# Machine-learning estimates for possibly hypothetical materials (not first-principles results)

[ML-r2SCAN] Sc-In-Ru compound Sc4InRu5 (P4/mmm), (101) slab: WF = 3.8 eV